Estimates, from a fitted model

Columns: ML-estimated enthalpy of formation [eV/at.]; ML-estimated thermal conductivity [W/mK]; ML-estimated Debye temperature [kelvin]; ML-estimated volume per atom [Å³]; ML-estimated shear modulus [gigapascals]
PAg4BrO4, -1.12 0.72 187 15.72 14
SiNi4, -0.37 26.2 415 10.75 78
LiCaF3, -3.82 3.76 548 11.06 44
Sm3ScO6, -3.85 3.44 422 14.70 67
CsPbI1.15Br1.85, -1.29 0.252 113 41.3 7.2
TiCuSe2, -0.89 1.53 239 19.19 29
La5Rh4, -0.69 6.4 168 25.1 19
LiNF4, -1.46 1.35 258 12.15 7.8